{"formula": "Ba2SF2", "sg": "#139", "xc": "ML-r2SCAN and r2SCAN+rVV10", "static dielectric constant κ": 10.9}